LaAl3O6 (P21/c) by ML-DFT (r2SCAN) -> band gap pressure coefficient 34 meV/GPa
Sr2PtZrO6 (R-3m) by ML-DFT (r2SCAN) -> energy separation to the next conduction band 0.03 eV
TiCu3As2 (P-3m1) by ML-r2SCAN+rVV10 -> spontaneous magnetization 0.019 T
Ba2AuZn4Ga3 (P-4m2) by ML-DFT (r2SCAN) -> ħω of the lowest plasmon 11.1 eV